Surrogate-model predictions

With estimated HSE06, we obtain for a nearest-neighbor pair of a Mn_i interstitial and an O_Si substitution in diamond cubic Si (Fd-3m) (remark: shallow levels aren't counted) a charge transition level (0/-1) below the conduction band minimum of 0.04 eV.
With surrogate HSE06, we obtain for a single Mn atom replacing Al directly beside a single Se atom replacing N in wurtzite AlN (remark: shallow levels aren't counted) a transition level above valence band (0/-1) of 5.33 eV.
Calculations on a nearest-neighbor pair of an extra, interstitial Cl atom and a Be_Sn substitution in litharge-type SnO with ML-HSE06 (remark: shallow levels aren't counted) yield a transition level above valence band (0/-1) of 0.4 eV.
With surrogate HSE06, we obtain for Si replacing a La atom next to Ti replacing a La atom in hexagonal La2O3 a binding energy when E_F lies at mid-gap of 0.38 eV.
Calculations on Si occupying one Hf site adjacent to a single F atom replacing O in HfZrO4 (Pc) (an ordered alloy) with surrogate HSE06 yield a charge-conserving binding energy for F_O(-1) + Si_Hf(-2) + 2 e⁻ → F_O–Si_Hf(-5) of 1.11 eV.
With ML-r2SCAN, we obtain for Ni interstitial in charge state +1 in SrTiO3 (I4/mcm) (tetragonal) a migration barrier of 1.66 eV.
Calculations on substitutional Sn on the Ga site and substitutional Nb on the Ga site on neighbouring sites in β-Ga2O3 with ML-estimated HSE06 (remark: shallow levels aren't counted) yield a position of the +3/+2 level above the VBM of 2.46 eV.
With surrogate HSE06, we obtain for a vacant titanium site beside carbon substituting for oxygen in rutile TiO2 (remark: shallow levels aren't counted) a transition level above valence band (+4/+2) of 0.89 eV.
With ML-estimated HSE06, we obtain for Sb substituting for Si next to interstitial N in 4H-SiC (remark: shallow levels aren't counted) a position of the +2/+1 level above the VBM of 0.47 eV.
Calculations on a Re_Zn substitution next to a hydrogen atom at an interstitial site in zinc-blende ZnSe with ML-estimated HSE06 yield a complex binding energy with E_F at the valence band's top of -0.54 eV.
Calculations on interstitial As, q = +5 in rhombohedral LiTaO3 with surrogate HSE06 yield a migration energy of 2.45 eV.
With estimated HSE06, we obtain for W on interstitial sites with charge 0 in MoS2 (bulk 2H) a migration barrier of 1.45 eV.
With estimated r2SCAN, we obtain for Ge-site Si with an adjacent Ge vacancy, q = -2 in Ge (diamond-cubic) an energy barrier for diffusion (excluding formation) of 1.28 eV.
With estimated HSE06, we obtain for interstitially diffusing B in charge state -1 in LaAlO3 (R-3c) (rhombohedral) a migration barrier of 1.92 eV.
Calculations on Fe at a site normally held by Hf with P at a site normally held by Hf as its nearest neighbour in HfO2 (Pca21) with ML-predicted HSE06 yield a binding energy (positive if they attract) (Fe_Hf(-1) + P_Hf(+1) → Fe_Hf–P_Hf(0)) of 0.38 eV.
Calculations on chromium migration by the interstitial mechanism in BeO (P63mc) (wurtzite, charge +1) with ML-predicted HSE06 yield a migration barrier of 1.25 eV.
Calculations on S occupying one Si site paired with C on the Si sublattice at nearest-neighbour distance in SiGe, ordered as zinc blende (the real alloy is random) with surrogate HSE06 (remark: shallow levels aren't counted) yield a +1/0 ionization level above the VBM of 0.69 eV.
Calculations on N occupying one O site as a nearest neighbour of the Se-on-O substitution in alpha-quartz GeO2 (P3121) with ML-HSE06 (remark: shallow levels aren't counted) yield a ε(0/-1) referenced to the valence band edge of 3.57 eV.
With surrogate HSE06, we obtain for interstitial N paired with a Na interstitial in α-quartz SiO2 (remark: shallow levels aren't counted) a E(+2/+1) − E_VBM of 1.07 eV.
With estimated HSE06, we obtain for W on the In site next to a Mn interstitial in bixbyite In2O3 (remark: shallow levels aren't counted) a +3/+2 level relative to the VBM of 2.2 eV.
With ML-HSE06, we obtain for a vacancy of C next to interstitial Na in C (Fd-3m) a binding energy with the Fermi level at the conduction band's bottom of 6.68 eV.
With surrogate HSE06, we obtain for the 0 state of Ge in interstitial configuration in WSe2 (bulk 2H) an energy barrier for diffusion (excluding formation) of 1.06 eV.
With ML-predicted HSE06, we obtain for the Co interstitial next to B substituting for W in bulk 2H-WS2 (remark: shallow levels aren't counted) a thermodynamic charge transition level (-1/-2) from the valence band of 0.67 eV.
With ML-HSE06, we obtain for Nb occupying one Hf site adjacent to a single Fe atom replacing Hf in HfSiO4 (I41/amd) a charge-neutral pair binding energy of 2.61 eV.
With ML-predicted r2SCAN, we obtain for Re_Si bound to a nearest-neighbour Si vacancy in fluorite-type CoSi2 an activation energy for migration of 2.32 eV.
Calculations on Mg at a site normally held by Ga as a nearest neighbour of the C-on-As substitution in ZB GaAs with ML-HSE06 yield a pair binding energy for a Fermi level at the valence band's top of -0.15 eV.
With estimated HSE06, we obtain for the As_O-Li_i pair in MgO (Fm-3m) (remark: shallow levels aren't counted) a charge transition level (+3/+2) below the conduction band minimum of 5.73 eV.
Calculations on Hf on In's site next to Re on Ga's site in crystalline InGaZnO4, with Ga and Zn ordered in rows with ML-HSE06 (remark: shallow levels aren't counted) yield a transition level above valence band (+4/+3) of 1.5 eV.
With surrogate r2SCAN, we obtain for silicon migration by the interstitial mechanism in GaN (P63mc) (wurtzite, charge 0) a migration barrier of 1.19 eV.
With ML-predicted HSE06, we obtain for Pt interstitial carrying total charge 0 in SnO2 (P42/mnm) (rutile) a migration barrier of 0.79 eV.
With ML-HSE06, we obtain for the Sr_Zn-V_O complex in wurtzite ZnO a complex binding energy for total charge +2 of 0.48 eV.
With estimated HSE06, we obtain for a nearest-neighbor pair of a N atom at an interstitial site and substitutional Ti on the Zn sublattice in cubic ZnTe a binding energy for E_F pinned at the valence band's top of 0.46 eV.